Neural-network predictions:

With ML-r2SCAN+D3, we obtain for amorphous S20Ge27Sb15Te29Se9 (remark: a learned potential made the glass) a formation energy per atom of -0.07 eV/atom.

Calculations on a (112̄0) slab of calcium rhodium silicide (CaRh₆Si₄) [No. 187] with ML-DFT (r2SCAN) yield an E_vac − EF of 4.30 eV.

Calculations on lithium indium germanide (LiInGe) [No. 216] with ML-r2SCAN+rVV10 yield a predicted bandgap of 0.06 eV.

Calculations on hafnium indium boride (Hf₂InB₂) [No. 65] with ML-DFT (r2SCAN) yield a plasma energy of 4.33 eV.

Calculations on the Cd₂SeTe (001)/TaAl₃ interface with ML-DFT (r2SCAN) yield an interface energy of 1.06 J/m2.

With ML-DFT (r2SCAN), we obtain for neodymium iridium silicide (NdIr₃Si₂) [No. 191] a bulk modulus K of 218 GPa.

Calculations on cerium platinum phosphide (Ce₂Pt₈P) [No. 38] with ML-DFT (r2SCAN) yield a predicted bandgap of 0.00 eV.

With ML-r2SCAN+rVV10, we obtain for glassy PdSiCH (atomic ratio Pd:Si:C:H = 12:20:61:7, 2.887 g/cm3) (remark: a learned potential made the glass) a formation energy per atom of 0.36 eV/atom.

Calculations on the SiGe (001)/AuZn interface with ML-DFT (r2SCAN) yield an interface energy of 0.74 J/m2.

With ML-DFT (r2SCAN), we obtain for Sc5Fe4Al [P4/mmm] a ΔEf of -0.06 eV/atom.

With ML-DFT (r2SCAN), we obtain for yttrium zinc molybdenum nitride (YZn₃Mo₂N₇) [No. 44] a r2SCAN high-frequency relative permittivity of 7.27.

With ML-r2SCAN+rVV10, we obtain for tetragonal TaO₂ (110)/cubic InAs (110) (remark: this method failed a lab check) a W_sep of 0.79 J/m2.